Learned estimates of DFT results for known or invented materials:

Formula & Symmetry & Method & Hole effective mass m_p* [m_0] \\
\hline
ordered Ba2Al0.5Ga0.5H7O7 & C2/c, no. 15 & ML-DFT-r2SCAN & 17 \\
Fe3Mg24P6Se2Ti & R3, no. 146 & ML-r²SCAN+U & 2.5 \\
BeCsH4Li & P21/m, no. 11 & ML-DFT-r2SCAN & 2.0 \\
C26Li28O2S4 & P-1, no. 2 & ML-r²SCAN+rVV10 & 1.6 \\
C4H2BrClN2 & Pnma, no. 62 & ML-r²SCAN+rVV10 & 4 \\
Cs2LuNaP2 & Ibam, no. 72 & ML-r²SCAN+rVV10 & 1.1 \\
O8Sr6U & Fm-3m, no. 225 & ML-r²SCAN+U & 8 \\
C8H20Cl3NPd & Immm & ML-r²SCAN+rVV10 & 11 \\